Crystal  Space group  Functional  Interband imaginary permittivity ε″ at 3 eV
rhombohedral La$_{8}$P$_{3}$Pd$_{3}$S  R$\bar{3}$m  ML-r2SCAN+rVV10  9.8
ZrPtCu  Imm2  ML-r2SCAN  16.9
tetragonal SrHf$_{3}$P  P4mm  ML-r2SCAN  11.3
tetragonal Sr$_{3}$MnZn$_{7}$Pd$_{12}$  P4/mmm  ML-r2SCAN  9.4
MgRu2Te5  Pnnm  ML-r2SCAN+rVV10  14.8
tetragonal Zr$_{5}$NiGa$_{4}$  P4/mmm  ML-r2SCAN  16.2
monoclinic CaMg$_{9}$Cr$_{3}$  C2/m  ML-r2SCAN  8.3
orthorhombic AgAu$_{6}$Ru$_{5}$  Cmmm  ML-r2SCAN  14.4
tetragonal Sr$_{2}$IrPd$_{3}$Ge$_{4}$  P$\bar{4}$m2  ML-r2SCAN  6.13
CrMnIn2  P-3m1  ML-r2SCAN  15.3
hexagonal Ag$_{2}$FeZn$_{3}$  P6$_{3}$/mmc  ML-r2SCAN  11.3
rhombohedral Ir$_{3}$Cu$_{2}$Sn  R$\bar{3}$m  ML-r2SCAN  11.8